# Neural-network predictions for real and hypothetical materials (not calculations)

cubic Si(111) with a rhombohedral RbHoS2(0001) overlayer, coincidence cell 3
functional: ML-r²SCAN+rVV10 with HSE06 band edges
remark: 4f levels left out
ΔE_v (RbHoS2 relative to Si): 0.1 eV

SiAsS(001) (Pnna) with a monoclinic NdPO4(011) overlayer
functional: ML-r²SCAN+rVV10 with HSE06 band edges
remark: 4f levels left out
ΔE_v (NdPO4 relative to SiAsS): -1.8 eV

orthorhombic BaAu2P4(011) with a hexagonal MoTe2(0001) overlayer
functional: ML-r²SCAN+rVV10 with HSE06 band edges
ΔE_v (MoTe2 relative to BaAu2P4): -0.4 eV

F-43m ZnS(110) on P43212 SiO2(001)
functional: ML-r²SCAN+rVV10 with HSE06 band edges
ΔE_v (ZnS relative to SiO2): 2.2 eV

orthorhombic CaTiO3(010) with an orthorhombic SrGa2Te4(010) overlayer
functional: ML-r²SCAN+rVV10 with HSE06 band edges
ΔE_v (SrGa2Te4 relative to CaTiO3): 2.8 eV

PtAl2(001) (I4/mmm) with a cubic KCl(100) overlayer
functional: ML-r²SCAN+rVV10 with HSE06 band edges
ΔE_v (KCl relative to PtAl2): -4.0 eV

cubic BaF2(110) with an orthorhombic GeS(001) overlayer
functional: ML-r²SCAN+rVV10 with HSE06 band edges
ΔE_v (GeS relative to BaF2): 3.9 eV

ferroelectric orthorhombic HfO2(110) with an orthorhombic HfGeTe4(010) overlayer
functional: ML-r²SCAN+rVV10 with HSE06 band edges
ΔE_v (HfGeTe4 relative to HfO2): 2.7 eV

monoclinic In6S7(100) with a cubic PbSe(110) overlayer
functional: ML-r²SCAN+rVV10 with HSE06 band edges
ΔE_v (PbSe relative to In6S7): 0.0 eV

cubic SrF2(110) with a cubic HgF2(110) overlayer
functional: ML-r²SCAN+rVV10 with HSE06 band edges
ΔE_v (HgF2 relative to SrF2): 1.5 eV

orthorhombic AlTaO4(010) with a double perovskite Ca3WO6(001) overlayer, coincidence cell 2
functional: ML-r²SCAN+rVV10 with HSE06 band edges
ΔE_v (Ca3WO6 relative to AlTaO4): -0.3 eV

Fm-3m CaF2(111) on C2/m In2Si2O7(110)
functional: ML-r²SCAN+rVV10 with HSE06 band edges
ΔE_v (CaF2 relative to In2Si2O7): -1.9 eV

rhombohedral KNdTe2(0001) with a tetragonal Ba2SnO4(001) overlayer, coincidence cell 3
functional: ML-r²SCAN+rVV10 with HSE06 band edges
remark: 4f levels left out
ΔE_v (Ba2SnO4 relative to KNdTe2): -2.2 eV

cubic GaP(110) with a cubic KZnF3(100) overlayer
functional: ML-r²SCAN+rVV10 with HSE06 band edges
ΔE_v (KZnF3 relative to GaP): -2.8 eV

tetragonal BaSrTi2O6(110) [perovskite (100)] with a cubic CaF2(110) overlayer
functional: ML-r²SCAN+rVV10 with HSE06 band edges
ΔE_v (CaF2 relative to BaSrTi2O6): -2.9 eV

orthorhombic AlGaN2(100) [wurtzite (11-20)] with a rhombohedral B(11-20) overlayer, coincidence cell 2
functional: ML-r²SCAN+rVV10 with HSE06 band edges
ΔE_v (B relative to AlGaN2): 3.1 eV

Fdd2 Au2O3(100) on P42/mnm MgSb2O6(100)
functional: ML-r²SCAN+rVV10 with HSE06 band edges
ΔE_v (Au2O3 relative to MgSb2O6): 1.1 eV

tetragonal BaAu2O4(112) with a monoclinic ZrS3(001) overlayer
functional: ML-r²SCAN+rVV10 with HSE06 band edges
ΔE_v (ZrS3 relative to BaAu2O4): 0.2 eV

rhombohedral Al2O3(0001) with a cubic PbTe(110) overlayer
functional: ML-r²SCAN+rVV10 with HSE06 band edges
ΔE_v (PbTe relative to Al2O3): 2.9 eV

orthorhombic BaI2(001) with a tetragonal GeO2(100) overlayer
functional: ML-r²SCAN+rVV10 with HSE06 band edges
ΔE_v (GeO2 relative to BaI2): -2.6 eV

tetragonal TeO2(101) with a cubic AlAs(100) overlayer
functional: ML-r²SCAN+rVV10 with HSE06 band edges
ΔE_v (AlAs relative to TeO2): 2.1 eV

monoclinic SrBi2O4(100) with a cubic Ca3SnO(100) overlayer
functional: ML-r²SCAN+rVV10 with HSE06 band edges
ΔE_v (Ca3SnO relative to SrBi2O4): 3.9 eV

orthorhombic La3TaO7(001) with a trigonal MgI2(0001) overlayer
functional: ML-r²SCAN+rVV10 with HSE06 band edges
ΔE_v (MgI2 relative to La3TaO7): -0.8 eV

P4/nmm PbBrF(001) on P21/m HfS3(001)
functional: ML-r²SCAN+rVV10 with HSE06 band edges
ΔE_v (PbBrF relative to HfS3): -1.0 eV

hexagonal MoTe2(0001) with a trigonal Mg3Sb2(10-11) overlayer
functional: ML-r²SCAN+rVV10 with HSE06 band edges
ΔE_v (Mg3Sb2 relative to MoTe2): 1.1 eV

Fm-3m NaBr(100) on I-42d MgGeP2(110)
functional: ML-r²SCAN+rVV10 with HSE06 band edges
ΔE_v (NaBr relative to MgGeP2): -2.1 eV

cubic BaS(100) with a rhombohedral Bi2GeTe4(0001) overlayer
functional: ML-r²SCAN+rVV10 with HSE06 band edges
ΔE_v (Bi2GeTe4 relative to BaS): 0.3 eV

tetragonal CuAlS2(110) with a tetragonal BaMoO4(001) overlayer, coincidence cell 2
functional: ML-r²SCAN+rVV10 with HSE06 band edges
ΔE_v (BaMoO4 relative to CuAlS2): -3.2 eV

P-3m1 CaZn2As2(0001) on R-3m Bi2Se3(0001)
functional: ML-r²SCAN+rVV10 with HSE06 band edges
ΔE_v (CaZn2As2 relative to Bi2Se3): 1.2 eV

cubic AlSb(100) with an orthorhombic RuP2(101) overlayer
functional: ML-r²SCAN+rVV10 with HSE06 band edges
ΔE_v (RuP2 relative to AlSb): -0.1 eV

P4mm PbTiO3(100) on Pm-3m RbHgF3(100)
functional: ML-r²SCAN+rVV10 with HSE06 band edges
ΔE_v (PbTiO3 relative to RbHgF3): 0.9 eV

cubic CuI(110) with a palmierite-type Ba3P2O8(0001) overlayer
functional: ML-r²SCAN+rVV10 with HSE06 band edges
ΔE_v (Ba3P2O8 relative to CuI): 0.1 eV